At the ML-r2SCAN+rVV10 with HSE06 band edges level, P-3m1 MgCl2(0001) on Ibam SiSe2(010) shows a VBO (MgCl₂ relative to SiSe₂) of -2.7 eV.

According to ML-r2SCAN+rVV10 with HSE06 band edges, Fmmm Rb2P3(001) on P63mc ZnO(10-10) has a VBO (Rb₂P₃ relative to ZnO) of 2.7 eV.

At the ML-r2SCAN+rVV10 with HSE06 band edges level, P63mc CdSe(11-20) on I-42m Zr3GeO8(001) shows a VBO (CdSe relative to Zr₃GeO₈) of 2.5 eV.

According to ML-r2SCAN+rVV10 with HSE06 band edges, arsenic triselenide (010)/lead sulfide (100) has a VBO (As₂Se₃ relative to PbS) of -1.2 eV.

At the ML-r2SCAN+rVV10 with HSE06 band edges level, sodium chloride (110)/indium vanadate (011), fit 2 shows a VBO (NaCl relative to InVO₄) of 0.0 eV.

According to ML-r2SCAN+rVV10 with HSE06 band edges, zinc tungstate (010)/thorium dioxide (111) has a VBO (ZnWO₄ relative to ThO₂) of -0.7 eV.

At the ML-r2SCAN+rVV10 with HSE06 band edges level, Ca₃GeO(110)/titanium dioxide (110) (P4₂/mnm) shows a VBO (Ca₃GeO relative to TiO₂) of 3.4 eV.

According to ML-r2SCAN+rVV10 with HSE06 band edges, tellurium trioxide (011̄2)/LiTa₃O₈(010) has a VBO (TeO₃ relative to LiTa₃O₈) of -0.8 eV.

According to ML-r2SCAN+rVV10 with HSE06 band edges, F-43m GaN(100) on P42/nmc HfO2(001) has a VBO (GaN relative to HfO₂) of 1.9 eV.

According to ML-r2SCAN+rVV10 with HSE06 band edges, Sr₂PdO₃(001)/ZnBe₂N₂(0001) (P3̄m1) has a VBO (Sr₂PdO₃ relative to ZnBe₂N₂) of -0.7 eV.

According to ML-r2SCAN+rVV10 with HSE06 band edges, lanthanum disilicate (011)/trigonal silica(101̄0) has a VBO (La₂Si₂O₇ relative to SiO₂) of 1.3 eV.

At the ML-r2SCAN+rVV10 with HSE06 band edges level, P-3m1 CaZn2P2(0001) on P42/mnm SnO2(110), fit 2 shows a VBO (CaZn₂P₂ relative to SnO₂) of 3.2 eV.

At the ML-r2SCAN+rVV10 with HSE06 band edges level, Fm-3m MgS(100) on R-3m Sb2Te2Se(0001) shows a VBO (MgS relative to Sb₂Te₂Se) of -1.1 eV.

According to ML-r2SCAN+rVV10 with HSE06 band edges, cadmium tin phosphide (110)/carbon monoxide (001) (P4/nmm) has a VBO (CdSnP₂ relative to CO) of 1.6 eV.

According to ML-r2SCAN+rVV10 with HSE06 band edges, strontium oxide (100)/rhombohedral molybdenum disulfide (0001) has a VBO (SrO relative to MoS₂) of 0.1 eV.

At the ML-r2SCAN+rVV10 with HSE06 band edges level, P4/nmm ThOS(001) on Fd-3m Si(111), fit 2 shows a VBO (ThOS relative to Si) of -1.6 eV.